Predictions of a model fitted to DFT for materials that may not exist (not first-principles results)

ML-RPBE run on (100) zinc aluminate surface (space group No. 227) finished: ΔE_C (RPBE) = 4.38 eV
ML-r2SCAN run on Ag2GeMgS4 (space group No. 23) finished: r2SCAN electronic dielectric constant = 5.76